According to ML-r2SCAN meta-GGA, TbAl6 [No. 125] has an elastic stiffness constant C33 of 151 GPa.
At the ML-r2SCAN meta-GGA level, Mg3ScGa2 [No. 71] shows an elastic stiffness constant C33 of 106 GPa.
According to ML-r2SCAN meta-GGA, Ni5Zn2Hf [No. 139] has an elastic stiffness constant C33 of 226 GPa.
According to ML-r2SCAN meta-GGA, V5NbHf4 [No. 123] has an elastic stiffness constant C33 of 179 GPa.
At the ML-r2SCAN meta-GGA level, LaPt2BiSb [No. 129] shows an elastic stiffness constant C33 of 149 GPa.
According to ML-r2SCAN meta-GGA, Ta6Cu5 [No. 166] has an elastic stiffness constant C33 of 332 GPa.
According to ML-r2SCAN meta-GGA, LiCa3Y16Rh18Au [No. 63] has an elastic stiffness constant C33 of 148 GPa.
According to ML-r2SCAN meta-GGA, WMnP2 [No. 194] has an elastic stiffness constant C33 of 313 GPa.
According to ML-r2SCAN meta-GGA, NiAlB [C2/m] has an elastic stiffness constant C33 of 349 GPa.
According to ML-r2SCAN+rVV10, Sn3AsS4 [No. 121] has an elastic stiffness constant C33 of 42 GPa.
According to ML-r2SCAN meta-GGA, Y3NiB7 [No. 63] has an elastic stiffness constant C33 of 363 GPa.
According to ML-r2SCAN meta-GGA, NiAl5 [No. 1] has an elastic stiffness constant C33 of 185 GPa.
At the ML-r2SCAN meta-GGA level, ScNb3ZnGa [Pmm2] shows an elastic stiffness constant C33 of 214 GPa.
At the ML-r2SCAN meta-GGA level, YMgPtZn2 [No. 44] shows an elastic stiffness constant C33 of 125 GPa.
According to ML-r2SCAN meta-GGA, Lu2MnGe2 [No. 12] has an elastic stiffness constant C33 of 180 GPa.
According to ML-r2SCAN meta-GGA, Cl3Ni2PtSn3 [No. 189] has an elastic stiffness constant C33 of 69 GPa.